{"formula": "amorphous Fe71Si14P11Zr4", "xc": "ML-r²SCAN", "remark": "a learned potential made the glass; the modulus is about 15% above a fully relaxed glass's", "Young's modulus E [GPa]": 152}